Approximate values from a learned model for materials that may not exist (not calculations).

## SiO$_2$/HfO$_2$ (amorphous, oxide dipole layer with In/Ta = 75/25)
ML-r2SCAN results
remark: a learned potential made the glass; this method failed a lab check; the HfO2 is largely crystalline
threshold shift: -0.12 V